orthorhombic Ac₃GaO₆ (Cmc2₁) | ML-HSE06 | estimated energy gap including spin-orbit interaction 4.84 eV
LiCaTmS3 (Pnma) | ML-r²SCAN | volume per atom 20.5 Å³ per atom
tetragonal TbRuPO (P4/nmm) | ML-r²SCAN | bulk modulus 117 GPa
hexagonal Sm₂YSbTe₂Se₄ (P6₃) | ML-r²SCAN+rVV10 shifted to the HSE06 gap | refractive index n_c at 589 nm 4.21
Er2CaGe2 (P4/mbm) | ML-r²SCAN | 33 component of the elastic stiffness tensor in Voigt notation 123 GPa
orthorhombic BaAu₂Si₂ (Fddd) | ML-r²SCAN | Pugh's ratio B/G 3.07
stannite Cu₂CdGeTe₄, fluorine replacing tellurium, under the most favorable growth conditions for the defect | ML-r²SCAN+rVV10 with HSE06 band edges (remark: further charges may be stable) | formation energy in the -1 charge state with the Fermi level at the valence band maximum 2.19 eV
monoclinic Bi₃IrS₆ (P2₁/m) | ML-r²SCAN+rVV10 | DFT+SOC formation energy -0.33 eV atom⁻¹